Compound	Functional	Remark	n-type SBH [eV]
ReSi on top of β-Ga2O3(100)	ML-r2SCAN with HSE06 band edges	this method failed a lab check	0.31
Y3Ge5 on H-terminated diamond(110)	ML-r2SCAN with HSE06 band edges	this method failed a lab check	4.47
VB2 on top of Si(110), with interfacial Sr	ML-r2SCAN with HSE06 band edges	this method failed a lab check	0.34
TiRu on top of H-terminated diamond(110)	ML-r2SCAN with HSE06 band edges	this method failed a lab check	4.78
Sc3CoC4 on top of CdZnTe2(110)	ML-r2SCAN with HSE06 band edges	this method failed a lab check	0.32
Ti5Sn3 on top of GaN(0001)	ML-r2SCAN with HSE06 band edges	this method failed a lab check	0.31
HfC on c-BN(110)	ML-r2SCAN with HSE06 band edges	this method failed a lab check	3.17
Sc5Pb3 on AlGaSb2(110)	ML-r2SCAN with HSE06 band edges	this method failed a lab check	0.27
Mo3Si on top of AlN(0001)	ML-r2SCAN with HSE06 band edges	this method failed a lab check	2.43
ErAs on top of 4H-SiC(0001)	ML-r2SCAN with HSE06 band edges	this method failed a lab check; 4f levels left out	1.68
Zr2Si on top of ZnO(000-1)	ML-r2SCAN with HSE06 band edges	this method failed a lab check	0.13
ZrNi3 on AlSb(110)	ML-r2SCAN with HSE06 band edges	this method failed a lab check	0.83
V5Si3 on top of ZnO(0001)	ML-r2SCAN with HSE06 band edges	this method failed a lab check	-0.67
PdCoO2 on 6H-SiC(000-1)	ML-r2SCAN with HSE06 band edges	this method failed a lab check	1.51
PdCu3 on top of InAlAs2(001)	ML-r2SCAN with HSE06 band edges	this method failed a lab check	0.62
TaRh3 on top of Ge(111)	ML-r2SCAN with HSE06 band edges	this method failed a lab check	0.65
Au3Zn on 6H-SiC(000-1)	ML-r2SCAN with HSE06 band edges	this method failed a lab check	1.36
CoAl on top of AlN(0001)	ML-r2SCAN with HSE06 band edges	this method failed a lab check	2.61
TaV2 on top of 6H-SiC(0001)	ML-r2SCAN with HSE06 band edges	this method failed a lab check	0.88
ScB12 on CdS(0001)	ML-r2SCAN with HSE06 band edges	this method failed a lab check	-0.21
Rh3Se8 on top of AlN(000-1)	ML-r2SCAN with HSE06 band edges	this method failed a lab check	3.75
Au2Pb on top of AlSb(001)	ML-r2SCAN with HSE06 band edges	this method failed a lab check	1.06
Ti2Ga3 on top of β-Ga2O3(001)	ML-r2SCAN with HSE06 band edges	this method failed a lab check	0.06
Pd2B on top of Si(111)	ML-r2SCAN with HSE06 band edges	this method failed a lab check	0.61
Hf5Si3 on top of Si(111)	ML-r2SCAN with HSE06 band edges	this method failed a lab check	0.43
V3Si on top of Ga2AsSb(001)	ML-r2SCAN with HSE06 band edges	this method failed a lab check	0.18
WGe2 on top of ZnO(10-10)	ML-r2SCAN with HSE06 band edges	this method failed a lab check	-0.05
Ag3Sn on top of BeTe(001)	ML-r2SCAN with HSE06 band edges	this method failed a lab check	1.94
Er5Ga3 on AlGaN2(000-1)	ML-r2SCAN with HSE06 band edges	this method failed a lab check; 4f levels left out	1.54
LaPt5 on top of diamond(100)	ML-r2SCAN with HSE06 band edges	this method failed a lab check	4.32
Rh2Sn on top of β-Ga2O3(010)	ML-r2SCAN with HSE06 band edges	this method failed a lab check	1.06
CuAl on AlGaN2(0001)	ML-r2SCAN with HSE06 band edges	this method failed a lab check	1.27